Output of a DFT surrogate for real and hypothetical materials (not simulated directly).

According to ML-DFT (r2SCAN), W3TeS5 (001) (space group No. 12) has an ionization energy of 5.23 eV.
At the ML-DFT (r2SCAN) level, CaAgSbSeS2 (space group P21) shows a hole mass of 0.98 m_e.
At the ML-r²SCAN+rVV10 with HSE06 band edges level, Pt(111) on ZnTiO3(10−14) (ilmenite structure) shows an electron barrier of 2.04 eV.
According to ML-r²SCAN+rVV10 with HSE06 band edges, I41/amd LuPO4(110) on F-43m SiGe(110) has a valence offset (film less substrate) of -4.89 eV.
According to ML-HSE06 + SOC, In0.375Ga0.625As0.8125Sb0.1875/In0.9375Al0.0625As0.75P0.25 on In0.6875Ga0.3125As(001) (remark: this method failed a lab check) has an electron barrier from the first layer into the second of -0.01 eV.
According to ML-hybrid DFT (HSE06), BeAlInGe4N8 (space group No. 9) has an estimated band gap of 3.57 eV.
According to ML-DFT (r2SCAN), the (010) surface of ErIrSr2 (space group Cmcm) has a work function of 2.53 eV.
At the ML-DFT (r2SCAN) level, the (10-11) surface of Mg6Ta7 (space group R-3m) shows a surface energy of 1.49 J/m².
At the ML-DFT (PBEsol) level, Ru3C (space group No. 116) shows a phonon-limited resistivity at 300 K of 29.3 μΩ cm.
According to ML-DFT (r2SCAN), RaSr2In6O12 (space group No. 174) has an estimated band gap of 2.54 eV.
According to ML-r²SCAN+rVV10, RbHg3Br7 (space group C2/m) has an electron effective mass of 0.40 electron masses.
According to ML-DFT (r2SCAN), Y4Ag (space group I4/mmm) has a bulk modulus of 46.9 GPa.
According to ML-r²SCAN+U, RbMoO(As2O7) (space group No. 14) (for T = 300 K) has an isotopically pure lattice thermal conductivity of 0.90 W/(m K).
At the ML model of a dielectric-dependent hybrid + SOC level, β-In0.25Ga1.75O3/β-Al1.25Ga0.75O3 on β-Al0.5In0.5GaO3(001) (remark: this method failed a lab check) shows a hole barrier from the first layer into the second of 0.16 eV.
According to ML-DD-RSH-CAM, Al on Zn's site in Zn2SnO4 (space group P4122) (remark: further charges may be stable) has a transition level above valence band (+1/0) of 4.83 eV.
According to ML-r²SCAN+rVV10 with HSE06 band edges, Cl on S's site in Pd3P2S8 (space group P-3m1) (in the growth that favours it most) (remark: further charges may be stable) has a formation energy with Fermi level in mid gap of 0.85 eV.
According to ML-DFT (r2SCAN), LaPd4Si2 (111) (space group No. 136) has a work function of 3.64 eV.
According to ML-DFT (r2SCAN), V6RuCo (221) (space group No. 200) has a work function of 3.98 eV.
At the ML-r²SCAN+rVV10 level, rhombohedral KNdTe2(0001) covered by cubic calcium oxide (100) (remark: this method failed a lab check) shows a work of separation of 0.27 J/m².
According to ML-r²SCAN+rVV10 with HSE06 band edges, Pb(111) on ZnGa2O4(001) (spinel structure) has an electron barrier of 0.74 eV.
According to ML-r²SCAN+rVV10, CsNb7Bi3 (space group P-3m1) has a bulk modulus of 51.6 GPa.
At the ML-DFT (r2SCAN) level, K2Zn3S4 (011) (space group No. 72) shows a surface energy of 0.40 J/m².
According to ML-hybrid DFT (HSE06), Sc2TaIn3CO6 (space group No. 1) has an electronic permittivity of 7.12.
At the ML-r²SCAN+U level, Sr3Mg21O8F40 (space group P31m) (at 300 K) shows an isotopically pure lattice thermal conductivity of 2.88 W/(m K).